Estimated by a model fitted to DFT

{"compound": "indium(III) phosphide (InP)", "system": "In_i–Sc_In complex", "method": "surrogate DFT-HSE06", "association energy (p-type limit, E_F = E_v, > 0 is attractive) [eV]": 0.44}